# Predictions of a model fitted to DFT for known or invented materials (not first-principles results)

R-3m PdCoO2(0001)/Ama2 Sr2GeSe4(010) was studied in ML-r2SCAN+rVV10 (remark: this method failed a lab check), where its work of separation equals 2.02 J/m2.

Fm-3m TiN(100) on Fm-3m Cu(110), fit 4 was studied in ML-r2SCAN+rVV10 (remark: this method failed a lab check), where its work of separation equals 1.79 J/m2.

Within ML-r2SCAN+rVV10, Pmc21 AlGaN2(100) [wurtzite (11-20)]/I-42d CuBSe2(101), coincidence cell 2 (remark: this method failed a lab check) is found to have a work of separation of 1.25 J/m2.

Within ML-r2SCAN+rVV10, Fd-3m YPt2(110) on P-3m1 BaMg2Bi2(0001) (remark: this method failed a lab check) is found to have a work of separation of 1.90 J/m2.

Within ML-r2SCAN+rVV10, Fm-3m ZrN(100) on P212121 As2O5(101) (remark: this method failed a lab check) is found to have a work of separation of 3.49 J/m2.

Within ML-r2SCAN+rVV10, Fm-3m Au(111)/P-1 Ca2V2O7(100) (remark: this method failed a lab check) is found to have a work of separation of 0.50 J/m2.

Within ML-r2SCAN+rVV10, P6/mmm VB2(10-12)/Fdd2 Y3Ge5(011) (remark: this method failed a lab check) is found to have a work of separation of 3.04 J/m2.

Within ML-r2SCAN+rVV10, Cmcm TiSi2(010)/I41md TaP(001) (remark: this method failed a lab check) is found to have a work of separation of 4.80 J/m2.

Within ML-r2SCAN+rVV10, Cmmm BiTi8O7(010)/P4/nmm BaZrN2(001) (remark: this method failed a lab check) is found to have a work of separation of 1.15 J/m2.

Within ML-r2SCAN+rVV10, I4/mcm TiSb2(110)/Fm-3m Cu(111), coincidence cell 2 (remark: this method failed a lab check) is found to have a work of separation of 2.38 J/m2.

Within ML-r2SCAN+rVV10, R-3m NaN3(01-12)/R-3 MgPdF6(0001) (remark: this method failed a lab check) is found to have a work of separation of 0.71 J/m2.

Cmcm CaTi2O4(001)/Cmcm VB(010) was studied in ML-r2SCAN+rVV10 (remark: this method failed a lab check), where its work of separation equals 3.39 J/m2.

Within ML-r2SCAN+rVV10, Pm-3m VRh3(110)/I4/mmm SrO2(001) (remark: this method failed a lab check) is found to have a work of separation of 4.86 J/m2.

Fm-3m KCl(110)/Fm-3m TaN(100), coincidence cell 2 was studied in ML-r2SCAN+rVV10 (remark: this method failed a lab check), where its work of separation equals 0.46 J/m2.

Within ML-r2SCAN+rVV10, Pm-3m Ti3AlC(100) on I4/m Ga2Te5(121) (remark: this method failed a lab check) is found to have a work of separation of 2.05 J/m2.

Within ML-r2SCAN+rVV10, Fm-3m ZrB12(100)/P42/ncm AuBr(001) (remark: this method failed a lab check) is found to have a work of separation of 0.48 J/m2.

Within ML-r2SCAN+rVV10, I4/mmm VNi3(001) on Fd-3m Si(111) (remark: this method failed a lab check) is found to have a work of separation of 4.21 J/m2.

Within ML-r2SCAN+rVV10, Pm-3m CoAl(110)/Pnnm OsAs2(001) (remark: this method failed a lab check) is found to have a work of separation of 3.22 J/m2.

Within ML-r2SCAN+rVV10, R-3m NaLuS2(0001)/Cmc21 Si2N2O(100) (remark: this method failed a lab check) is found to have a work of separation of 0.63 J/m2.

C2/m Ga4GeO8(20-1)/Pm-3m TmTl(100) was studied in ML-r2SCAN+rVV10 (remark: this method failed a lab check), where its work of separation equals 3.29 J/m2.

Pmmn RuB2(110) on P-4m2 GaInAs2(100) [zincblende (110)] was studied in ML-r2SCAN+rVV10 (remark: this method failed a lab check), where its work of separation equals 1.68 J/m2.

P4/nmm LaSF(001) on Fm-3m AcH2(110) was studied in ML-r2SCAN+rVV10 (remark: this method failed a lab check), where its work of separation equals 1.04 J/m2.

Within ML-r2SCAN+rVV10, C2/m NbAs2(001)/Pnma LaFeO3(100) (remark: this method failed a lab check) is found to have a work of separation of 2.12 J/m2.

I-4 ZnAl2Se4(100)/Cmcm Sr2Ta2O7(010) was studied in ML-r2SCAN+rVV10 (remark: this method failed a lab check), where its work of separation equals 0.22 J/m2.